At the ML-DFT (r2SCAN) level, the (100) LaHfNbO5 surface [#29] (from the bulk band edges) shows an ionization energy of 3.30 eV.

At the ML-DFT (r2SCAN) level, the (001) GdSbO3 surface [#62] (from the bulk band edges) shows an ionization energy of 5.09 eV.

At the ML-hybrid DFT (HSE06) level, the (001) Cu5ZnO6 surface [#12] (from the bulk band edges) shows an ionization energy of 5.41 eV.

According to ML-DFT (r2SCAN), the (10-1) face of LiMnO(AsO4) [#2] (from the bulk band edges) has an ionization energy of 7.32 eV.

At the ML-hybrid DFT (HSE06) level, the (0001) surface of Li4FeH6 [R-3c] (from the bulk band edges) shows an ionization energy of 4.65 eV.

At the ML-hybrid DFT (HSE06) level, the (010) barium zirconium borate surface [#11] (from the bulk band edges) shows an ionization energy of 7.20 eV.

At the ML-hybrid DFT (HSE06) level, the (103) ordered ZnSn0.5Si0.5As2 surface [#121] (from the bulk band edges) shows an ionization energy of 5.12 eV.

According to ML-r2SCAN+U, the (110) surface of Lu2MnTiO6 [P21/c] (from the bulk band edges) has an ionization energy of 4.57 eV.